MoTe2 monolayer supported on Ni(100) was studied in ML-r2SCAN+rVV10 with HSE06 band edges (remark: this method failed a lab check), where its electron barrier equals 0.71 eV.
Within ML-r2SCAN+rVV10 with HSE06 band edges, MoS2 monolayer supported on Pt(100) (remark: this method failed a lab check) is found to have an electron barrier of 0.91 eV.
Within ML-r2SCAN+rVV10 with HSE06 band edges, HfSe2 monolayer supported on ZrC(100) (remark: this method failed a lab check) is found to have an electron barrier of 0.17 eV.
Within ML-r2SCAN+rVV10 with HSE06 band edges, monolayer SnSe2 on Co(10-10) (remark: this method failed a lab check) is found to have an electron barrier of 0.33 eV.
Within ML-r2SCAN+rVV10 with HSE06 band edges, ZrNCl monolayer supported on NiTe2 (remark: this method failed a lab check) is found to have an electron barrier of 0.25 eV.
ZrSe3 monolayer supported on Mo(110) was studied in ML-r2SCAN+rVV10 with HSE06 band edges (remark: this method failed a lab check), where its electron barrier equals 0.08 eV.
MoSSe monolayer (Se side down) supported on Fe(110) was studied in ML-r2SCAN+rVV10 with HSE06 band edges (remark: this method failed a lab check), where its electron barrier equals 0.91 eV.
Within ML-r2SCAN+rVV10 with HSE06 band edges, GaS monolayer supported on VN(100) (remark: this method failed a lab check) is found to have an electron barrier of 0.40 eV.
Within ML-r2SCAN+rVV10 with HSE06 band edges, BiOCl monolayer supported on AuIn2(111) (remark: this method failed a lab check) is found to have an electron barrier of -0.29 eV.
Within ML-r2SCAN+rVV10 with HSE06 band edges, SnSe2 monolayer supported on Td-MoTe2 (remark: this method failed a lab check) is found to have an electron barrier of 0.21 eV.
Within ML-r2SCAN+rVV10 with HSE06 band edges, Sb2Te3 monolayer supported on Ag(111) (remark: this method failed a lab check) is found to have an electron barrier of -0.32 eV.
PtS2 monolayer supported on Rh(111) was studied in ML-r2SCAN+rVV10 with HSE06 band edges (remark: this method failed a lab check), where its electron barrier equals 1.30 eV.